Machine-learning estimates, not calculations

## fcc Cu(110)/α-Cr2O3(10-11) interface
surrogate r²SCAN+rVV10 results
remark: this method failed a lab check: work of separation
ideal work of separation: 1.92 J m-2

## Pm-3m HoTl(110) on P63mc CdSe(10-10)
surrogate r²SCAN+rVV10 results
remark: this method failed a lab check: work of separation
ideal work of separation: 1.21 J m-2

## cubic Rb2PbCl6(110)/cubic InAs(110) interface
surrogate r²SCAN+rVV10 results
ideal work of separation: 0.71 J m-2

## hexagonal V2AlC(0001)/orthorhombic Au2O3(110) interface
surrogate r²SCAN+rVV10 results
remark: this method failed a lab check: work of separation
ideal work of separation: 6.63 J m-2

## Cmce Ga(111) on P4/mmm TiAl(110)
surrogate r²SCAN+rVV10 results
ideal work of separation: 2.52 J m-2

## bcc Na(110)/tetragonal Nb3Si(100) interface
surrogate r²SCAN+rVV10 results
ideal work of separation: 1.19 J m-2

## Pb(001) on Nb-ended NbB2(0001) (aluminium diboride structure)
surrogate r²SCAN+rVV10 results
remark: this method has passed no lab check, and failed one on pairs that react
ideal work of separation: 2.63 J m-2

## P-421m AgYTe2(101) on Cmcm KCuO2(010)
surrogate r²SCAN+rVV10 results
ideal work of separation: 0.18 J m-2

## hexagonal Zr5Ge3(10-10)/tetragonal TiGa3(001) interface
surrogate r²SCAN+rVV10 results
ideal work of separation: 3.35 J m-2

## hexagonal Hf5Ge3(10-10)/hexagonal Hf5Al3N(10-10) interface
surrogate r²SCAN+rVV10 results
ideal work of separation: 4.33 J m-2

## hexagonal Ru7B3(0001)/tetragonal TiAl(101) interface
surrogate r²SCAN+rVV10 results
ideal work of separation: 5.36 J m-2

## α-MoB(001)/orthorhombic Cu3Sn(021) interface
surrogate r²SCAN+rVV10 results
ideal work of separation: 2.76 J m-2

## orthorhombic CaAg(111)/hexagonal AlB2(0001) interface
surrogate r²SCAN+rVV10 results
ideal work of separation: 2.23 J m-2

## tetragonal BaNb4O6(001)/C15 YRh2(100) interface
surrogate r²SCAN+rVV10 results
ideal work of separation: 2.13 J m-2

## P-62m TaN(10-10) on F-43m ZnS(110)
surrogate r²SCAN+rVV10 results
remark: this method failed a lab check: work of separation
ideal work of separation: 2.39 J m-2

## tetragonal Ni2B(101)/orthorhombic InBr(010) interface
surrogate r²SCAN+rVV10 results
remark: this method failed a lab check: work of separation
ideal work of separation: 1.3 J m-2

## Pm-3m LaMg(100) on P4/mbm Hf3Si2(111)
surrogate r²SCAN+rVV10 results
ideal work of separation: 2.47 J m-2

## Fm-3m ScSb(100) on Amm2 BaTiO3(010)
surrogate r²SCAN+rVV10 results
remark: this method failed a lab check: work of separation
ideal work of separation: 1.23 J m-2

## orthorhombic PtGe2(110)/hexagonal SrCuAs(10-10) interface
surrogate r²SCAN+rVV10 results
remark: this method failed a lab check: work of separation
ideal work of separation: 1.27 J m-2

## monoclinic Ir4Si5(001)/orthorhombic Mo2C(101) interface
surrogate r²SCAN+rVV10 results
ideal work of separation: 4.6 J m-2

## Fm-3m HoTe(100) on P63/mmc Sc2O2S(0001)
surrogate r²SCAN+rVV10 results
remark: this method failed a lab check: work of separation
ideal work of separation: 0.74 J m-2

## P63/mmc TiSe(10-10) on I4/mmm Ba2ZrO4(001)
surrogate r²SCAN+rVV10 results
remark: this method failed a lab check: work of separation
ideal work of separation: 0.33 J m-2

## rock-salt InTe(110)/monoclinic HfSe3(10-1) interface
surrogate r²SCAN+rVV10 results
remark: this method failed a lab check: work of separation
ideal work of separation: 0.54 J m-2

## cubic HoTl(100)/α-SrBr2(001) interface
surrogate r²SCAN+rVV10 results
remark: this method failed a lab check: work of separation
ideal work of separation: 0.92 J m-2